## amorphous W74Si26 oxide
ML-r2SCAN+rVV10 results
remark: a learned potential made the glass
density: 4.69 g/cm³

## amorphous Ni61N27Si12
ML-r2SCAN results
remark: a learned potential made the glass
density: 6.79 g/cm³

## amorphous Zr29As25Se46
ML-r2SCAN+rVV10 results
remark: a learned potential made the glass
density: 5.20 g/cm³

## amorphous P77Si23 oxide
ML-r2SCAN+rVV10 results
remark: a learned potential made the glass
density: 2.49 g/cm³

## a-Ge44Hf49Sn7
ML-r2SCAN+rVV10 results
remark: a learned potential made the glass
density: 10.90 g/cm³

## a-Zn0.71La0.16Al0.13O1.145
ML-r2SCAN+rVV10 results
remark: a learned potential made the glass
density: 5.41 g/cm³

## a-Sn0.48Ga0.47Si0.05O1.765
ML-r2SCAN+rVV10 results
remark: a learned potential made the glass
density: 5.87 g/cm³

## a-Al0.4Hf0.25Si0.21Y0.14OxNy (N/(N+O) = 0.5)
ML-r2SCAN+rVV10 results
remark: a learned potential made the glass
density: 5.40 g/cm³

## a-Si0.72P0.15Al0.13O2.01
ML-r2SCAN+rVV10 results
remark: a learned potential made the glass
density: 2.28 g/cm³

## Co85P15 amorphous alloy
ML-r2SCAN results
remark: a learned potential made the glass
density: 8.34 g/cm³

## a-Si0.91B0.09OxNy (N/(N+O) = 0.26)
ML-r2SCAN+rVV10 results
remark: a learned potential made the glass
density: 2.40 g/cm³

## amorphous Si78La22 oxynitride with 51% N
ML-r2SCAN+rVV10 results
remark: a learned potential made the glass
density: 3.81 g/cm³

## a-La0.47Zr0.34Hf0.19O1.765
ML-r2SCAN+rVV10 results
remark: a learned potential made the glass
density: 6.55 g/cm³

## amorphous Ti62Ta28Al8Ba2 oxide
ML-r2SCAN+rVV10 results
remark: a learned potential made the glass
density: 5.26 g/cm³

## a-Hf0.69Sr0.19Ga0.12O1.75
ML-r2SCAN+rVV10 results
remark: a learned potential made the glass
density: 7.94 g/cm³

## a-Al0.63Si0.37OxNy (N/(N+O) = 0.22)
ML-r2SCAN+rVV10 results
remark: a learned potential made the glass
density: 2.94 g/cm³

## amorphous Ti58Zr26Al9Si7 oxide
ML-r2SCAN+rVV10 results
remark: a learned potential made the glass
density: 4.19 g/cm³

## Cu49Mo51 amorphous alloy
ML-r2SCAN results
remark: a learned potential made the glass
density: 9.48 g/cm³

## amorphous Fe77P15Ni6Si2
ML-r2SCAN results
remark: a learned potential made the glass
density: 7.27 g/cm³

## amorphous Ta67Si19La14 oxide
ML-r2SCAN+rVV10 results
remark: a learned potential made the glass
density: 6.51 g/cm³

## a-P0.93Al0.07OxNy (N/(N+O) = 0.38)
ML-r2SCAN+rVV10 results
remark: a learned potential made the glass
density: 2.76 g/cm³

## Co23Fe65P12 amorphous alloy
ML-r2SCAN results
remark: a learned potential made the glass
density: 7.58 g/cm³

## amorphous Si94Fe6 oxynitride with 9% N
ML-r2SCAN+rVV10 results
remark: a learned potential made the glass
density: 2.41 g/cm³

## amorphous Si33Ge4Se63
ML-r2SCAN+rVV10 results
remark: a learned potential made the glass
density: 3.31 g/cm³

## a-Mo36S19Te45
ML-r2SCAN+rVV10 results
remark: a learned potential made the glass
density: 5.82 g/cm³

## amorphous Ta72Ge28 oxide
ML-r2SCAN+rVV10 results
remark: a learned potential made the glass
density: 6.54 g/cm³

## B14Co44Ni42 amorphous alloy
ML-r2SCAN results
remark: a learned potential made the glass
density: 8.57 g/cm³

## a-Al0.46Ge0.21Si0.17Ca0.16O1.61
ML-r2SCAN+rVV10 results
remark: a learned potential made the glass
density: 3.23 g/cm³

## amorphous Si48Y41Bi11 oxynitride with 40% N
ML-r2SCAN+rVV10 results
remark: a learned potential made the glass
density: 4.64 g/cm³

## a-Si0.65Ba0.28K0.07O1.615
ML-r2SCAN+rVV10 results
remark: a learned potential made the glass
density: 3.44 g/cm³

## amorphous Co63Y20Hf17
ML-r2SCAN results
remark: a learned potential made the glass
density: 8.71 g/cm³

## amorphous Si71Zr29 oxynitride with 48% N
ML-r2SCAN+rVV10 results
remark: a learned potential made the glass
density: 3.61 g/cm³